Output of a DFT surrogate for materials that may not exist (not calculations)

ML-DFT-r2SCAN run on Pb4Pd3Y4 (#146), neutral vacancy on the palladium sublattice, palladium-rich environment finished: formation enthalpy = 1.30 eV
ML-DFT-r2SCAN run on C5A3 (Al6Ca5O14), neutral vacancy on the oxygen sublattice, oxygen-rich environment finished: formation enthalpy = 6.38 eV
ML-DFT-r2SCAN run on VIn3O7 (#160), neutral vacancy on the indium sublattice, indium-rich environment finished: formation enthalpy = 8.28 eV
ML-DFT-r2SCAN run on V4Rb2O9 (#122), neutral vacancy on the oxygen sublattice, oxygen-rich environment finished: formation enthalpy = 4.59 eV
ML-DFT-r2SCAN run on Tm3LaO6 (#146), neutral vacancy on the oxygen sublattice, oxygen-rich environment finished: formation enthalpy = 7.06 eV
ML-r2SCAN+U run on Ni4Li3AsO8 (#12), neutral vacancy on the oxygen sublattice, oxygen-rich environment finished: formation enthalpy = 3.80 eV
ML-DFT-r2SCAN run on Ca2GeSi2 (#12), neutral vacancy on the calcium sublattice, calcium-rich environment finished: formation enthalpy = 2.30 eV
ML-DFT-r2SCAN run on TaNiTi2 (P-3m1), neutral Ni vacancy, Ni-rich finished: formation enthalpy = 1.97 eV
ML-r2SCAN+U run on RuNiLi4O6 (#5), neutral vacancy on the oxygen sublattice, oxygen-rich environment finished: formation enthalpy = 1.99 eV
ML-DFT-r2SCAN run on HfLi4Te4 (#8), neutral vacancy on the hafnium sublattice, hafnium-rich environment finished: formation enthalpy = 4.54 eV
ML-DFT-r2SCAN run on Al7Hf6 (#166), neutral vacancy on the aluminum sublattice, aluminum-rich environment finished: formation enthalpy = 2.48 eV
ML-DFT-r2SCAN run on K2TiAs2O8 (#147), neutral vacancy on the oxygen sublattice, oxygen-rich environment finished: formation enthalpy = 2.01 eV